Rough figures, taken from calculations and perturbed at random

[approximate r2SCAN] Pt (Fm-3m), nickel hopping via vacancies, fcc, on Pt's site, paired with a vacancy of Pt: migration barrier (in all three dimensions) = 1.39 eV
[approximate HSE06] GeO2 (P42/mnm), hafnium migration by the interstitial mechanism, rutile, charge +2 (remark: At the lowest form or the saddle a carrier is only weakly bound, and spreads over much of the supercell): hopping barrier for long-range diffusion (within the (0 0 1) plane) = 2.85 eV
[approximate r2SCAN] Al2O3, Zn on the Al site paired with a Al vacancy [-4], θ-phase (remark: The guest and the vacancy have formal charges of one sign, so they may repel, and be kept together only by the definition): activation energy for migration (along [0 1 0]) = 1.84 eV
[approximate HSE06] SrTiO₃ (strontium titanate) (I4/mcm, tetragonal), vanadium diffusing interstitially, tetragonal, net charge +5: migration barrier for 3D percolation = 2 eV